Surrogate-model predictions

{"compound": "tetragonal TiH2 (101)/orthorhombic BaB2Se6 (001) junction", "method": "ML-estimated r2SCAN+rVV10", "remark": "this method failed a lab check: work of separation", "ideal work of separation (W_sep) [J m⁻²]": 0.41}
{"compound": "β′-TaRu (101)/bcc Nb (110) junction", "method": "ML-estimated r2SCAN+rVV10", "ideal work of separation (W_sep) [J m⁻²]": 4.66}
{"compound": "monoclinic InTaO4 (010)/spinel ZnAl2S4 (100) junction", "method": "ML-estimated r2SCAN+rVV10", "ideal work of separation (W_sep) [J m⁻²]": 0.95}
{"compound": "Heusler Co2FeSi (110)/β-ZrMo2O8 (001) junction", "method": "ML-estimated r2SCAN+rVV10", "remark": "this method failed a lab check: work of separation", "ideal work of separation (W_sep) [J m⁻²]": 1.72}
{"compound": "orthorhombic Nb3B4 (001)/fcc Al (111) junction", "method": "ML-estimated r2SCAN+rVV10", "ideal work of separation (W_sep) [J m⁻²]": 3.61}
{"compound": "Pm-3m LaZn(111) on P6/mmm TiB2(10-11)", "method": "ML-estimated r2SCAN+rVV10", "ideal work of separation (W_sep) [J m⁻²]": 2.7}
{"compound": "bcc Nb (100)/olivine-type BeAl2O4 (100) junction", "method": "ML-estimated r2SCAN+rVV10", "remark": "this method failed a lab check: work of separation", "ideal work of separation (W_sep) [J m⁻²]": 2.24}
{"compound": "tetragonal CdSnP2 (110)/4H-CdBr2 (0001) junction", "method": "ML-estimated r2SCAN+rVV10", "ideal work of separation (W_sep) [J m⁻²]": 0.17}
{"compound": "hexagonal Ti (0001)/monoclinic NbSb2 (20-1) junction", "method": "ML-estimated r2SCAN+rVV10", "ideal work of separation (W_sep) [J m⁻²]": 3.11}
{"compound": "cubic SrMg (111)/γ′-Cu3Al (100) junction", "method": "ML-estimated r2SCAN+rVV10", "ideal work of separation (W_sep) [J m⁻²]": 1.96}
{"compound": "bcc Na (110)/hexagonal Ta2GaC (0001) junction", "method": "ML-estimated r2SCAN+rVV10", "ideal work of separation (W_sep) [J m⁻²]": 1.52}
{"compound": "P63/mmc Co(0001) on P63/mmc Pm(0001)", "method": "ML-estimated r2SCAN+rVV10", "ideal work of separation (W_sep) [J m⁻²]": 3.5}
{"compound": "hexagonal WN (0001)/hexagonal Ti (10-11) junction", "method": "ML-estimated r2SCAN+rVV10", "ideal work of separation (W_sep) [J m⁻²]": 7.13}
{"compound": "tetragonal Nb3Si2 (100)/bcc Li (110) junction", "method": "ML-estimated r2SCAN+rVV10", "ideal work of separation (W_sep) [J m⁻²]": 2.16}
{"compound": "cubic Nb3Al2C (110)/hexagonal BaAgSb (10-10) junction", "method": "ML-estimated r2SCAN+rVV10", "remark": "this method failed a lab check: work of separation", "ideal work of separation (W_sep) [J m⁻²]": 1.6}
{"compound": "Rh (001)/berlinite-structured AlPO4 (10−12)", "method": "ML-estimated r2SCAN+rVV10", "remark": "this method failed a lab check: a work of adhesion's change between two substrates", "separation work [J m⁻²]": 0.98}
{"compound": "cubic PbSe (100)/tetragonal PtS (001) junction", "method": "ML-estimated r2SCAN+rVV10", "ideal work of separation (W_sep) [J m⁻²]": 0.32}
{"compound": "P4/mmm CuAu(101) on P42/mnm GeO2(110)", "method": "ML-estimated r2SCAN+rVV10", "remark": "this method failed a lab check: work of separation", "ideal work of separation (W_sep) [J m⁻²]": 0.92}
{"compound": "hexagonal Zr (10-10)/olivine-type Ca2GeO4 (100) junction", "method": "ML-estimated r2SCAN+rVV10", "remark": "this method failed a lab check: work of separation", "ideal work of separation (W_sep) [J m⁻²]": 1.61}
{"compound": "cubic CaTe (100)/tetragonal RbAlF4 (001) junction", "method": "ML-estimated r2SCAN+rVV10", "ideal work of separation (W_sep) [J m⁻²]": 0.14}
{"compound": "P63/mmc WB2(0001) on P63/m Ba4Ta2O9(0001)", "method": "ML-estimated r2SCAN+rVV10", "remark": "this method failed a lab check: work of separation", "ideal work of separation (W_sep) [J m⁻²]": 0.59}
{"compound": "Pnma Co2Si(100) on Fm-3m SrO(100)", "method": "ML-estimated r2SCAN+rVV10", "remark": "this method failed a lab check: work of separation", "ideal work of separation (W_sep) [J m⁻²]": 1.93}
{"compound": "L12 VRh3 (111)/hexagonal PbI2 (0001) [4H polytype] junction", "method": "ML-estimated r2SCAN+rVV10", "remark": "this method failed a lab check: work of separation", "ideal work of separation (W_sep) [J m⁻²]": 0.72}
{"compound": "orthorhombic TiGe2 (010)/L12 HfIr3 (111) junction", "method": "ML-estimated r2SCAN+rVV10", "ideal work of separation (W_sep) [J m⁻²]": 3.89}
{"compound": "hexagonal Ni3N (10-11)/trigonal CaMg2N2 (0001) junction", "method": "ML-estimated r2SCAN+rVV10", "remark": "this method failed a lab check: work of separation", "ideal work of separation (W_sep) [J m⁻²]": 2.35}
{"compound": "cubic MgPd (110)/cubic ScAuSn (110) junction", "method": "ML-estimated r2SCAN+rVV10", "remark": "this method failed a lab check: work of separation", "ideal work of separation (W_sep) [J m⁻²]": 2.75}
{"compound": "α-GaGeTe (0001)/trigonal La2O3 (01-11) junction", "method": "ML-estimated r2SCAN+rVV10", "ideal work of separation (W_sep) [J m⁻²]": 0.38}
{"compound": "α-Ga (100)/β-Mo2N (100) junction", "method": "ML-estimated r2SCAN+rVV10", "ideal work of separation (W_sep) [J m⁻²]": 2.63}
{"compound": "perovskite CaSnO3 (100)/monoclinic ZrSe3 (001) junction", "method": "ML-estimated r2SCAN+rVV10", "ideal work of separation (W_sep) [J m⁻²]": 0.38}
{"compound": "cubic CoAl (110)/tetragonal BaO2 (001) junction", "method": "ML-estimated r2SCAN+rVV10", "remark": "this method failed a lab check: work of separation", "ideal work of separation (W_sep) [J m⁻²]": 3.78}
{"compound": "I-42d SiO2(001) on P2/c ScTaO4(110)", "method": "ML-estimated r2SCAN+rVV10", "ideal work of separation (W_sep) [J m⁻²]": 2.04}
{"compound": "P4/mmm CuAu(001) on I4/mmm Pt2Si(101)", "method": "ML-estimated r2SCAN+rVV10", "ideal work of separation (W_sep) [J m⁻²]": 3.17}